Properties predicted by machine learning for real and hypothetical materials:

We ran ML-DFT-r2SCAN on a-ITZO (Zn:In:Sn = 57:33:10) (remark: a learned potential made the glass) and found that its static relative permittivity εr is 15.
We ran ML-r2SCAN+rVV10 on amorphous Ta49Ge34La17 oxide (remark: a learned potential made the glass) and found that its Young's modulus is 78 GPa.